Machine-learning estimates, not calculations

## α-quartz silicon dioxide, complex of a substitutional Ga impurity at the Si site and a substitutional Fe impurity at the Si site (Ga<sub>Si</sub>–Fe<sub>Si</sub>)
ML-estimated HSE06 results
remark: shallow levels aren't counted
(+/0) level relative to the valence band maximum: 0.52 eV

## hexagonal La2O3 (space group P-3m1), C on O's site next to a vacancy of La
estimated HSE06 results
remark: shallow levels aren't counted
(4−/5−) level's depth below the conduction band minimum: 0.97 eV

## wurtzite zinc(II) oxide, Ni<sub>i</sub> diffusion, q = 0
ML-predicted r²SCAN results
migration barrier: 0.72 eV

## zinc-blende SiGe (space group F-43m), interstitial H next to interstitial Na, an ordered alloy
ML-predicted HSE06 results
E<sub>bind</sub> (H<sub>i</sub>′ + Na<sub>i</sub><sup>•</sup> → (H<sub>i</sub>–Na<sub>i</sub>)<sup>×</sup>, energy cost of separating the pair): 0.72 eV

## rutile (titania), complex of a substitutional P impurity at the Ti site and a substitutional Lu impurity at the Ti site (P<sub>Ti</sub>–Lu<sub>Ti</sub>)
ML-predicted HSE06 results
E<sub>bind</sub> (neutral defects, energy cost of separating the pair): 2.98 eV

## beta-silicon nitride (space group P6<sub>3</sub>/m, hexagonal), complex of a substitutional Hf impurity at the Si site and a substitutional Ag impurity at the Si site (Hf<sub>Si</sub>–Ag<sub>Si</sub>)
estimated HSE06 results
remark: shallow levels aren't counted
(+/0) level relative to the valence band maximum: 0.13 eV

## zinc-blende ZnTe, Fe<sub>i</sub> diffusion, q = +2
ML-predicted r²SCAN results
migration barrier: 0.55 eV

## antiferrodistortive STO, complex of a substitutional Sn impurity at the Ti site and a substitutional C impurity at the O site (Sn<sub>Ti</sub>–C<sub>O</sub>)
ML-HSE06 results
E<sub>bind</sub> (neutral defects, energy cost of separating the pair): 0.13 eV

## wurtzite AlN (space group P63mc), S on N's site next to interstitial Na
ML-predicted HSE06 results
E<sub>bind</sub> (S<sub>N</sub><sup>×</sup> + Na<sub>i</sub><sup>•</sup> + e⁻ → (S<sub>N</sub>–Na<sub>i</sub>)<sup>×</sup>, energy cost of separating the pair): 1.02 eV

## rhombohedral lithium tantalate, Au<sub>i</sub> diffusion, q = +3
ML-estimated r²SCAN results
migration barrier: 2.13 eV

## CdTe (space group F-43m), Mo migration by the interstitial mechanism, zinc-blende, charge +2
surrogate HSE06 results
migration barrier: 0.96 eV

## diamond (carbon), complex of the H interstitial and a B substitutional (H<sub>i</sub>–B<sub>C</sub>)
ML-HSE06 results
E<sub>bind</sub> (neutral defects, energy cost of separating the pair): 3.61 eV

## 2H-MoS2 (space group P63/mmc), Ca on Mo's site next to Se on S's site
ML-predicted HSE06 results
E<sub>bind</sub> (Fermi energy at the conduction band edge, energy cost of separating the pair): -0.05 eV

## 3C-silicon carbide, Ta<sub>i</sub> diffusion, q = +3
ML-predicted r²SCAN results
migration barrier: 2.29 eV

## hafnon (hafnium orthosilicate), complex of the Cu interstitial and a substitutional Ba impurity at the Hf site (Cu<sub>i</sub>–Ba<sub>Hf</sub>)
estimated HSE06 results
remark: shallow levels aren't counted
(−/3−) level relative to the valence band maximum: 6.43 eV

## alpha-Al2O3 (space group R-3c), Ba on Al's site next to Cl on O's site
ML-predicted HSE06 results
E<sub>bind</sub> (Fermi energy at mid-gap, energy cost of separating the pair): 1.2 eV

## 2H-WSe2 (space group P63/mmc), Cl on Se's site next to interstitial Be
ML-HSE06 results
E<sub>bind</sub> (Fermi energy at mid-gap, energy cost of separating the pair): -0.21 eV

## zinc-blende aluminum arsenide, As-vacancy-assisted migration of As-site P, q = +3
ML-HSE06 results
migration barrier: 2.12 eV

## rutile SnO2 (space group P42/mnm), interstitial Be next to interstitial N
estimated HSE06 results
E<sub>bind</sub> (neutral defects, energy cost of separating the pair): 2.58 eV

## m-zirconium dioxide, complex of a substitutional Ge impurity at the Zr site and a substitutional Ag impurity at the Zr site (Ge<sub>Zr</sub>–Ag<sub>Zr</sub>)
ML-HSE06 results
E<sub>bind</sub> (Ag<sub>Zr</sub>′ + Ge<sub>Zr</sub><sup>×</sup> → (Ag<sub>Zr</sub>–Ge<sub>Zr</sub>)′, energy cost of separating the pair): 0.69 eV

## wurtzite gallium(III) nitride (space group P6<sub>3</sub>mc, hexagonal), complex of a substitutional Ti impurity at the Ga site and a substitutional O impurity at the N site (Ti<sub>Ga</sub>–O<sub>N</sub>)
ML-estimated HSE06 results
E<sub>bind</sub> (O<sub>N</sub><sup>•</sup> + Ti<sub>Ga</sub><sup>•</sup> → (O<sub>N</sub>–Ti<sub>Ga</sub>)<sup>••</sup>, energy cost of separating the pair): -0.59 eV

## YOF (space group R-3m), Ti migration by the interstitial mechanism, rhombohedral, charge +4
ML-r²SCAN results
migration barrier: 2.27 eV

## IGZO (InGaZnO<sub>4</sub>) (space group P2/m, monoclinic), complex of antisite Zn on the In sublattice and a substitutional Na impurity at the In site (Zn<sub>In</sub>–Na<sub>In</sub>), ordered alloy
ML-HSE06 results
E<sub>bind</sub> (Fermi energy at the conduction band edge, energy cost of separating the pair): -0.75 eV

## monoclinic hafnia (space group P2<sub>1</sub>/c, monoclinic), complex of the Na interstitial and a substitutional W impurity at the Hf site (Na<sub>i</sub>–W<sub>Hf</sub>)
estimated HSE06 results
remark: shallow levels aren't counted
(3+/2+) level relative to the valence band maximum: 2.62 eV

## zinc-blende GaAs, Br on As's site next to interstitial Cr
ML-HSE06 results
E<sub>bind</sub> (Br<sub>As</sub><sup>••</sup> + Cr<sub>i</sub><sup>×</sup> → (Br<sub>As</sub>–Cr<sub>i</sub>)<sup>••</sup>, energy cost of separating the pair): 0.35 eV

## wurtzite BeO (space group P63mc), Se on O's site next to interstitial C
estimated HSE06 results
E<sub>bind</sub> (Fermi energy at the valence band edge, energy cost of separating the pair): -1.6 eV

## bulk 2H-tungsten disulphide, P<sub>i</sub> diffusion, q = +1
ML-predicted HSE06 results
migration barrier: 0.88 eV

## zircon-type ZrSiO<sub>4</sub>, complex of a substitutional Zn impurity at the Si site and a substitutional K impurity at the Zr site (Zn<sub>Si</sub>–K<sub>Zr</sub>)
estimated HSE06 results
E<sub>bind</sub> (K<sub>Zr</sub><sup>•</sup> + Zn<sub>Si</sub><sup>•</sup> → (K<sub>Zr</sub>–Zn<sub>Si</sub>)<sup>••</sup>, energy cost of separating the pair): 0.73 eV

## α-SnO (space group P4/nmm), Cu on Sn's site next to Zn on Sn's site
surrogate HSE06 results
remark: shallow levels aren't counted
(0/−) level relative to the valence band maximum: 0.3 eV

## rhombohedral perovskite LAO, complex of the Li interstitial and a substitutional Nb impurity at the Al site (Li<sub>i</sub>–Nb<sub>Al</sub>)
ML-predicted HSE06 results
remark: shallow levels aren't counted
(2+/+) level relative to the valence band maximum: 4.15 eV

## c-silicon, complex of the Na interstitial and a Te substitutional (Na<sub>i</sub>–Te<sub>Si</sub>)
estimated HSE06 results
E<sub>bind</sub> (Te<sub>Si</sub><sup>••</sup> + Na<sub>i</sub><sup>•</sup> → (Te<sub>Si</sub>–Na<sub>i</sub>)<sup>•••</sup>, energy cost of separating the pair): -0.74 eV

## cubic indium(III) phosphide (space group F-43m, cubic), complex of the Fe interstitial and a substitutional Be impurity at the In site (Fe<sub>i</sub>–Be<sub>In</sub>)
ML-HSE06 results
E<sub>bind</sub> (Be<sub>In</sub>′ + Fe<sub>i</sub><sup>••</sup> → (Be<sub>In</sub>–Fe<sub>i</sub>)<sup>•</sup>, energy cost of separating the pair): 1.11 eV